Ag₂Cu₄Cr₁₀Te₂SeS₁₇ (I-42m, no. 121) by ML-r²SCAN+rVV10 => universal anisotropic index 0.19
Ga₂PtPd₂Mg (P-3m1, no. 164) by ML-r2SCAN => universal anisotropic index 6
Sr10La5Mg12Al6 (Pmm2) by ML-r2SCAN => universal anisotropic index 0.7
Ir₂NbTi₃Ta₁₂ (P-3m1, no. 164) by ML-r2SCAN => universal anisotropic index 0.07
Zn₅HfRu₄ (P4/mmm, no. 123) by ML-r2SCAN => universal anisotropic index 1.4
Mg2SbBi (P4/mmm) by ML-r2SCAN => universal anisotropic index 2.2
Pu4Cr2Ni2Pt11 (P21) by ML-r2SCAN => universal anisotropic index 0.16
In₁₂Co₇ (Pmn2₁, no. 31) by ML-r2SCAN => universal anisotropic index 0.13
In₄Zn₄Mn₇Ti (P2₁/c, no. 14) by ML-r2SCAN => universal anisotropic index 1.2
Sn₂ScY₉ (P4/mmm, no. 123) by ML-r2SCAN => universal anisotropic index 0.6
WBaF₇ (P2₁/c, no. 14) by ML-r²SCAN+U => universal anisotropic index 1.4
BaTeO₅As (C2/c, no. 15) by ML-r2SCAN => universal anisotropic index 4
La2CuPt3Ge4 (P-4m2) by ML-r2SCAN => universal anisotropic index 0.3
Zr₃LaC₂N₂ (P3m1, no. 156) by ML-r2SCAN => universal anisotropic index 0.015
Cr₅VTa₂Ti (R-3m, no. 166) by ML-r2SCAN => universal anisotropic index 0.15
Mn₂BaN₃ (Cmcm, no. 63) by ML-r2SCAN => universal anisotropic index 5
BTe₂ (P2₁/c, no. 14) by ML-r²SCAN+rVV10 => universal anisotropic index 4
In₂Ba₃TeO₉ (P6₃mc, no. 186) by ML-r²SCAN+U => universal anisotropic index 0.17
SnAu₃Ba₃ (C2/m, no. 12) by ML-r2SCAN => universal anisotropic index 0.4
Ir₂WF₉ (P321, no. 150) by ML-r²SCAN+U => universal anisotropic index 5
Ta3NbHf8 (P3m1) by ML-r2SCAN => universal anisotropic index 0.07
LaInP₂S₆ (P-1, no. 2) by ML-r²SCAN+rVV10 => universal anisotropic index 1.8
CdPdSr (Pnma, no. 62) by ML-r2SCAN => universal anisotropic index 0.5
Ti₂Sr₂O₅ (Imma, no. 74) by ML-r2SCAN => universal anisotropic index 0.26
CuNa₂CsS₂ (I4/mmm, no. 139) by ML-r²SCAN+rVV10 => universal anisotropic index 1.9
Au₅Pd₆Sb (Immm, no. 71) by ML-r2SCAN => universal anisotropic index 1.6
Sc₈GeP₃Te₄ (R-3m, no. 166) by ML-r2SCAN => universal anisotropic index 0.4
MgRh5In4 (P4/mmm) by ML-r2SCAN => universal anisotropic index 0.3
RuSc₂Si₂ (C2/m, no. 12) by ML-r2SCAN => universal anisotropic index 0.21
ZnPF₇ (Imma, no. 74) by ML-r2SCAN => universal anisotropic index 4
Cu₃Ga₆Si₂Ge₃O₂₂ (P1, no. 1) by ML-r2SCAN => universal anisotropic index 1.0
MoAg₂PO₃F₄ (P2₁/c, no. 14) by ML-r²SCAN+U => universal anisotropic index 2.1